Estimates, from a fitted model

Columns: ML-estimated volume per atom [Å³]; ML-estimated heat of formation [eV per atom]
PaP2 19.31 -1.16
MoCoThO6 12.91 -2.56
V2ULi4O10 12.32 -2.69